Surrogate-model predictions

When interstitial Cu next to interstitial Li in baddeleyite-type HfO2 is calculated with estimated HSE06, the energy lowering upon pairing, Cu_i(-1) + Li_i(+1) → Cu_i–Li_i(0) is 0.67 eV. We ran ML-estimated HSE06 on the nearest-neighbour configuration of substitutional W on the Al site and Sc at a site normally held by Al in wurtzite AlN (remark: shallow levels aren't counted) and found that its ε(+3/+2) referenced to the valence band edge is 1.53 eV. When the P-on-Si substitution next to the Cu_i defect in 4H-SiC in P63mc is calculated with estimated HSE06, the binding energy (Fermi level at mid-gap) is -0.42 eV. When Si on Hf's site next to interstitial Co in HfZrO4 in Pc (an ordered alloy) is calculated with ML-HSE06, the binding energy of the -1 complex is 1.24 eV. We ran ML-HSE06 on the -1 state of the interstitial B atom in ZrO2 (tetragonal) and found that its migration energy is 1.71 eV. When Te on the O site paired with a O vacancy, q = +2 in SiO2 (α-quartz) is calculated with estimated r2SCAN, the long-range migration barrier is 4.09 eV. We ran surrogate HSE06 on substitutional K on the Ga sublattice next to Mo on the Ga site in wurtzite GaN in P63mc and found that its defect-pair binding energy for K_Ga(0) + Mo_Ga(+3) → K_Ga–Mo_Ga(+3) is 0.58 eV. We ran ML-estimated HSE06 on an antimony atom occupying an aluminum site paired with a Li_i interstitial in α-Al2O3 (remark: shallow levels aren't counted) and found that its energy of the -1/-3 transition above the valence band top is 7.77 eV. We ran ML-r2SCAN on vacancy-assisted Ti on Si sites (with V_Si) with charge 0 in Si (diamond-cubic) and found that its energy barrier for diffusion (excluding formation) is 1.88 eV. When a nearest-neighbor pair of a vacancy on the N site and a Be atom occupying a Si site in β-Si3N4 is calculated with ML-HSE06, the association energy for Be_Si(-1) + v_N(+3) → Be_Si–v_N(+2) is 3.2 eV.